Values estimated by a neural network for materials that may not exist.

Pt₁₀SnZn₂V₂Sc (Cmcm, No. 63) / ML-r²SCAN / L* (CIELAB colour): 82
Ca₂N₄Sb₃Ge (P4̄m2, No. 115) / ML-r²SCAN / L* (CIELAB colour): 61
SnNiP (P2₁/c, No. 14) / ML-r²SCAN / L* (CIELAB colour): 81
Zn₃AgSr₄ (Pmm2, No. 25) / ML-r²SCAN / L* (CIELAB colour): 85